Formula; Symmetry; Functional; Total magnetic moment per atom [Bohr magnetons per atom]
AgAu₂Mg₅; Pbam; ML-DFT-r2SCAN; 0.000
Bi₇C₆Cu₈La₂₁N₆; C2; ML-DFT-r2SCAN; 0.001